Estimates, from a fitted model

# ML-estimated bandgap [electron volts]; ML-estimated optical dielectric constant; ML-estimated thermal conductivity [W m⁻¹ K⁻¹]
P₀.₇N₀.₃As: 0.70 10.9 7.2
Zn₃MgLi₄Sb₄: 1.01 11.0 3.10
Sr1.6Ba0.4MgMoO6: 2.68 4.38 2.95
Al₀.₆₄In₀.₁₃Ga₀.₂₃N₀.₂Sb₀.₈: 0.58 11.5 2.82
K₀.₃Tl₁.₇O₃: 2.04 5.9 2.76
I4̄ InSiAgSe₄: 2.17 6.7 0.73
Ba₃N₂: 0.82 8.1 1.12
Lu₀.₅B₀.₅VO₄: 3.34 3.93 5.5
C2/m Lu₂₁Rb₆O₃₄Br: 5.21 3.64 2.53